# ML estimates for real and hypothetical materials (not calculations)

P21/c Pd7Se2(10-1) on P63/mmc PtSn(10-10) | ML-r2SCAN+rVV10 (remark: this method failed a lab check) | work of separation W_sep: 2.27 J/m²
Zr2Rh on Ga2AsSb(001) | ML-r2SCAN with HSE06 band edges (remark: this method failed a lab check) | n-type barrier height: -0.01 eV